However they are worded, all statements below give machine-learned estimates of the named method's results, not calculations or measurements. Some random noise has been added.

Note that the surrogate HSE06 defect-pair binding energy (all species neutral, positive for attraction) for the first-neighbour pair formed by one S atom in place of a host Si atom and Se on the Si sublattice in SiGe (F-43m) is 0.7 eV.
For a system consisting of the Sr5Si3/SiGe(001) heterointerface hosting P occupying one Si site (remark: an idealized interface), the surrogate r2SCAN solute segregation energy (energy with the dopant at its preferred interface site less that with it in the semiconductor) is about -2.1 eV.
We report the surrogate HSE06 pair dissociation energy (energy needed to split the neutral pair into isolated neutral defects) for a pair of adjacent defects in SiGe, ordered as zinc blende (the real alloy is random) comprising Mn substituting for Si and the B-on-Ge substitution as 0.3 eV.
Using surrogate HSE06, we find that the neutral binding energy (referenced to the two isolated neutral defects, positive if pairing is favoured) for a single S atom replacing C adjacent to the Na interstitial in 3C-SiC is about 0.66 eV.
Q: What is the surrogate r2SCAN segregation energy for C on a host lattice site where ZrNi2Si2 meets Si(001) (remark: an idealized interface)? A: about -0.3 eV.
Using surrogate HSE06, we find that the pairwise binding energy for the Mo_Ge substitutional defect adjacent to a single Bi atom replacing Ge in quartz-type GeO2 (remark: all defects neutral) is 5.52 eV.
Surrogate r2SCAN segregation energy (dopant energy at the best interface site minus that inside the semiconductor) for interstitial S at the interface of Si(111) with an overlayer of Lu (remark: an idealized interface): -3.54 eV.
[surrogate HSE06] The pair dissociation energy (energy needed to split the neutral pair into isolated neutral defects) for a substitutional S atom and an extra S atom between lattice sites on neighbouring sites in Ge (Fd-3m) is 1.25 eV.
When an interface holding O impurities at 9.2e14 cm⁻² between Au(001) and WO3(001) (monoclinic tungsten trioxide structure) (remark: not checked against measurements) is treated with surrogate r2SCAN, the relaxed work of separation (impurity left on the energetically preferred surface) is about 0.06 J/m².
The surrogate r2SCAN number for the segregation energy (dopant energy at the best interface site minus that inside the semiconductor) of the O interstitial at the interface between Er and Si(001) (remark: an idealized interface) is -3.6 eV.
Q: What is the surrogate r2SCAN interfacial dopant segregation energy for S at an interstitial site at the interface of Si(111) with an overlayer of TiCu2Al (remark: an idealized interface)? A: -1.9 eV.
For a single W atom replacing Si as a nearest neighbour of an extra C atom between lattice sites in SiGe, ordered as zinc blende (the real alloy is random) (remark: all defects neutral), the defect-defect binding energy expected from surrogate HSE06 is 2.86 eV.
Within the surrogate HSE06 approximation, the neutral complex binding energy for interstitial Li with Ga on a host lattice site as its nearest neighbour in germanium takes the value 1.2 eV.
The surrogate r2SCAN data give the segregation energy (final minus initial energy as the dopant leaves the semiconductor interior for the best interface site) for one Cu atom in an interstitial position at the interface of Si(110) with an overlayer of Pt (remark: an idealized interface) as -1.4 eV.
Result for the Ni4B3 (relaxed from COD 1510942)/Si(001) interface with an extra Co atom between lattice sites (remark: an idealized interface), surrogate r2SCAN level, segregation energy (best interface site versus semiconductor bulk, negative values favour pile-up): -2.5 eV.
